Q: What does ML-DFT-r2SCAN give for Ca4Sn3GeS8 (Pmc21)?
A: The static dielectric constant ε0 is 44.7.

Task: estimate the ML-DFT-r2SCAN result for zinc chromium titanium oxide (ZnCr2TiO6) (R3).
Answer: direction-averaged coefficient of linear thermal expansion (CLTE) at room temperature 6.6 ppm/°C

Task: estimate the ML-DFT-r2SCAN result for a (201)-oriented InSiSe3 surface (C2/m) (from the bulk band edges).
Answer: ionization potential 5.62 eV

Task: estimate the ML-r²SCAN+rVV10 result for amorphous Si88Hf12 oxynitride with 76% N (remark: a learned potential made the glass).
Answer: tensile modulus 202 GPa